Surrogate-model predictions

compound	method	remark	work of separation [J/m²]
LiPd (0001) grown on SrTl (111)	estimated r2SCAN+rVV10	-	2.1
V₃Si (110) grown on TiIr₃ (110)	estimated r2SCAN+rVV10	-	7.1
P-3m1 NiTe2(0001) on C2/m Sc2Si2O7(110)	estimated r2SCAN+rVV10	this method failed a lab check: work of separation	0.4
NdCd (100) grown on Sr₂Nb₅O₉ (001)	estimated r2SCAN+rVV10	-	1.9
PdHg (110) grown on Bi₂Ru₂O₇ (111)	estimated r2SCAN+rVV10	-	1
I41md NbAs(103) on Im-3m Ta(110)	estimated r2SCAN+rVV10	-	3.9
Cd(0001) on Ga-ended Ti2GaC(0001) (211 MAX structure)	estimated r2SCAN+rVV10	this method has passed no lab check, and failed one on pairs that react	1.5
BaI₂ (100) grown on KLaO₂ (10-14)	estimated r2SCAN+rVV10	-	0.3
Bi₂GeTe₄ (0001) grown on PrAlO₃ (01-12)	estimated r2SCAN+rVV10	-	0.6
YIr₂ (111) grown on ZrSe₃ (001)	estimated r2SCAN+rVV10	this method failed a lab check: work of separation	2.2
Pd₄Se (110) grown on CaF₂ (110)	estimated r2SCAN+rVV10	this method failed a lab check: work of separation	0.8
LaPb₃ (100) grown on Nb₄N₅ (001)	estimated r2SCAN+rVV10	-	2
HoHg (100) grown on K (100)	estimated r2SCAN+rVV10	-	1
ZrMo₂ (111) grown on Na₂Se (111)	estimated r2SCAN+rVV10	this method failed a lab check: work of separation	1.1
SrTe (100) grown on SrSi₆N₈ (100)	estimated r2SCAN+rVV10	-	1.3
ZnSnP₂ (110) grown on Sr₂Ta₂O₇ (010)	estimated r2SCAN+rVV10	-	0.8
Mo₃B₂ (110) grown on SrGa₄ (101)	estimated r2SCAN+rVV10	-	3.6
ZnF₂ (101) grown on BaSiO₃ (001)	estimated r2SCAN+rVV10	-	1
AlN (11-20) grown on ZrS₃ (001)	estimated r2SCAN+rVV10	-	0.4
VN (100) grown on LiZn (110)	estimated r2SCAN+rVV10	-	1.5
Fm-3m ZrN(100) on Pm-3n Cr3Si(111)	estimated r2SCAN+rVV10	-	3.8
BaNbO₃ (100) grown on Ta₂C (0001)	estimated r2SCAN+rVV10	-	2.7
Sb₂Te (0001) grown on IrO₂ (110)	estimated r2SCAN+rVV10	-	1.5
MgGeP₂ (101) grown on CuGaO₂ (01-12)	estimated r2SCAN+rVV10	-	1.2
Pm-3m FeNi3(100) on P4/mmm FePt(001)	estimated r2SCAN+rVV10	-	5.1
MnIr (112) grown on SmRh (100)	estimated r2SCAN+rVV10	-	4.2
TaNi₂ (110) grown on SrHg (100)	estimated r2SCAN+rVV10	-	2.4
In (101) grown on BaSiO₃ (001)	estimated r2SCAN+rVV10	this method failed a lab check: work of separation	0.6
CuAu₃ (111) grown on monoclinic MoO₂ (10-1)	estimated r2SCAN+rVV10	-	0.9
SrTiN₂ (001) grown on SrS (100)	estimated r2SCAN+rVV10	-	0.5
ScTe (10-10) grown on HfTe₅ (010)	estimated r2SCAN+rVV10	-	0.5
Dy (10-10) grown on Hf₅Te₄ (110)	estimated r2SCAN+rVV10	-	1.7